Within ML-r2SCAN+rVV10 with HSE06 band edges, Ag(001) on Cu2O(111) (cuprite structure) is found to have an E$_{c}$ − E$_{F}$ at the interface of 0.94 eV.
Within ML-r2SCAN+rVV10 with HSE06 band edges, Rh(001) bonded to Li-ended γ-LiAlO2-type LiAlO$_{2}$(101) is found to have an E$_{c}$ − E$_{F}$ at the interface of 2.84 eV.
Within ML-r2SCAN+rVV10 with HSE06 band edges, Ir(001) on ZnO(11−20) (wurtzite structure) is found to have an E$_{c}$ − E$_{F}$ at the interface of 0.37 eV.
TiAl(101) on LiF(110) (rock salt structure) was studied in ML-r2SCAN+rVV10 with HSE06 band edges, where its E$_{c}$ − E$_{F}$ at the interface equals 4.95 eV.
Os(0001) bonded to rock salt-type NaF(110) was studied in ML-r2SCAN+rVV10 with HSE06 band edges, where its E$_{c}$ − E$_{F}$ at the interface equals 3.76 eV.
Within ML-r2SCAN+rVV10 with HSE06 band edges, Sn(100) on YF3(010) (β-YF3 structure) is found to have an E$_{c}$ − E$_{F}$ at the interface of 3.74 eV.
Within ML-r2SCAN+rVV10 with HSE06 band edges, Au(111) bonded to lithiophosphate-type Li$_{3}$PO$_{4}$(110) is found to have an E$_{c}$ − E$_{F}$ at the interface of 5.44 eV.
Al(111) bonded to wurtzite-type ZnO(10−10) was studied in ML-r2SCAN+rVV10 with HSE06 band edges, where its E$_{c}$ − E$_{F}$ at the interface equals -0.37 eV.
AgMg(110) bonded to In$_{2}$O$_{3}$(0001) (corundum type) was studied in ML-r2SCAN+rVV10 with HSE06 band edges, where its E$_{c}$ − E$_{F}$ at the interface equals -0.57 eV.
Within ML-r2SCAN+rVV10 with HSE06 band edges, Ga(010) bonded to fluorite-type ThO$_{2}$(110) is found to have an E$_{c}$ − E$_{F}$ at the interface of 2.69 eV.
Within ML-r2SCAN+rVV10 with HSE06 band edges, Nb(110) bonded to cubic perovskite-type KMgF$_{3}$(110) is found to have an E$_{c}$ − E$_{F}$ at the interface of 2.80 eV.
Within ML-r2SCAN+rVV10 with HSE06 band edges, Pt$_{3}$Sn(111) bonded to valentinite-type Sb$_{2}$O$_{3}$(100) is found to have an E$_{c}$ − E$_{F}$ at the interface of 1.50 eV.